Estimates for ideal, clean interfaces

1. Nb(111)/Bi2Se3(0001) stack: estimated r²SCAN+rVV10 (remark: this method failed a lab check: work of separation) interfacial work of separation 2.94 J m⁻²
2. Pd(110)/Fe3O4(110) stack: estimated r²SCAN+rVV10 interfacial work of separation 2.38 J m⁻²
3. Si2N2O(110)/BaTe(100) stack: estimated r²SCAN+rVV10 interfacial work of separation 1.69 J m⁻²
4. Tl(0001) deposited on TiO2-terminated SrTiO3(001): estimated r²SCAN+rVV10 (remark: this method failed a lab check: a work of adhesion's change between two substrates) interfacial work of separation 0.65 J m⁻²
5. Zr5Al3C(0001)/hexagonal MoS2(0001) stack: estimated r²SCAN+rVV10 (remark: this method failed a lab check: work of separation) interfacial work of separation 1.38 J m⁻²
6. LuMg(111)/NaI(100) stack: estimated r²SCAN+rVV10 (remark: this method failed a lab check: work of separation) interfacial work of separation 0.57 J m⁻²
7. tetragonal HfO2(001)/ferroelectric orthorhombic ZrO2(110) stack: estimated r²SCAN+rVV10 interfacial work of separation 2.27 J m⁻²
8. C2/c Cu6Sn5(100) on R-3c IrF3(10-14): estimated r²SCAN+rVV10 (remark: this method failed a lab check: work of separation) interfacial work of separation 2.84 J m⁻²
9. ScSi(001)/PrPt2(111) stack: estimated r²SCAN+rVV10 interfacial work of separation 2.83 J m⁻²
10. P63/mmc V2AlC(0001) on P21/c MoO2(100): estimated r²SCAN+rVV10 interfacial work of separation 3.75 J m⁻²
11. Y3Ge4(001)/MgAu(111) stack: estimated r²SCAN+rVV10 interfacial work of separation 1.94 J m⁻²
12. RuAl(110) on VN(110) (rock salt structure): estimated r²SCAN+rVV10 (remark: this method has passed no lab check, and failed one on pairs that react) interfacial work of separation 3.69 J m⁻²
13. Na(111)/ZrSe2(0001) stack: estimated r²SCAN+rVV10 (remark: this method failed a lab check: work of separation) interfacial work of separation 1.15 J m⁻²
14. Mo3B2(100)/K3Sb(10-10) stack: estimated r²SCAN+rVV10 (remark: this method failed a lab check: work of separation) interfacial work of separation 1.14 J m⁻²
15. Cu2GeTe3(121)/cubic CdSe(110) stack: estimated r²SCAN+rVV10 (remark: this method failed a lab check: work of separation) interfacial work of separation 0.45 J m⁻²
16. ZnSnP2(100)/CaZrO3(010) stack: estimated r²SCAN+rVV10 interfacial work of separation 0.72 J m⁻²